Surrogate-model predictions

monoclinic hafnium oxide [No. 14], lutetium–potassium defect pair (Lu<sub>Hf</sub>–K<sub>i</sub>) by ML-estimated hybrid DFT (HSE06) → binding energy (positive if they attract) (Fermi level at mid-gap) 0.35 eV